ML-BEEF-vdW, on RPBE's structures gives the (0001) surface plane of rhombohedral HfIr (R-3m) an adsorption energy ΔE_ads of OOH calculated with the BEEF-vdW functional of 2.17 eV.